Surrogate-model predictions

orthorhombic Ge2ON2 (110) on an α-B6O (01-12) substrate was studied in surrogate r2SCAN+rVV10, where its work of separation equals 3.52 J/m².
loellingite FeAs2 (101) on a tetragonal ZnGa2Te4 (100) substrate was studied in surrogate r2SCAN+rVV10, where its work of separation equals 0.68 J/m².
Within surrogate r2SCAN+rVV10, tetragonal CuAl2 (211) on a cubic ScSe (100) substrate is found to have a work of separation of 1.32 J/m².
cubic VH2 (110) on a cubic MgSe (100) substrate was studied in surrogate r2SCAN+rVV10 (remark: this method failed a lab check: work of separation), where its work of separation equals 0.83 J/m².
Within surrogate r2SCAN+rVV10, cubic Rb2O (111) on an orthorhombic SrCaGe (001) substrate is found to have a work of separation of 0.77 J/m².
Within surrogate r2SCAN+rVV10, fcc Au (111) on a trigonal Pr2O3 (01-11) substrate (remark: this method failed a lab check: work of separation) is found to have a work of separation of 1.12 J/m².
Within surrogate r2SCAN+rVV10, β-W (100) on a cubic NaCl (100) substrate (remark: this method failed a lab check: work of separation) is found to have a work of separation of 0.55 J/m².
Within surrogate r2SCAN+rVV10, tetragonal Ti5Te4 (110) on an α-Th (100) substrate is found to have a work of separation of 1.69 J/m².
perovskite LaRhO3 (100) on an orthorhombic Ag2SO4 (011) substrate was studied in surrogate r2SCAN+rVV10, where its work of separation equals 1.42 J/m².
Im-3m Nb(110) on P41212 TeO2(100) was studied in surrogate r2SCAN+rVV10 (remark: this method failed a lab check: work of separation), where its work of separation equals 4.43 J/m².
tetragonal MnGa (001) on a face-centered cubic Ni (111) substrate was studied in surrogate r2SCAN+rVV10, where its work of separation equals 4.48 J/m².
ruthenium diboride-type RuB2 (210) with a Ni (111) overlayer was studied in surrogate r2SCAN+rVV10 (remark: this method has passed no lab check, and failed one on pairs that react), where its work of separation equals 4.03 J/m².
Within surrogate r2SCAN+rVV10, rock salt-type NaCl (110) with a Rh (001) overlayer (remark: this method failed a lab check: a work of adhesion's change between two substrates) is found to have a work of separation of 0.78 J/m².
tetragonal CuAu (110) on a hexagonal Mg3BN3 (10-10) substrate was studied in surrogate r2SCAN+rVV10 (remark: this method failed a lab check: work of separation), where its work of separation equals 1.47 J/m².
Within surrogate r2SCAN+rVV10, matlockite-type LaOCl (001) with a Ce (001) overlayer (remark: this method failed a lab check: a work of adhesion's change between two substrates) is found to have a work of separation of 0.77 J/m².
Within surrogate r2SCAN+rVV10, Cmmm Ta5B6(010) on Cmcm TiSi2(010) is found to have a work of separation of 4.47 J/m².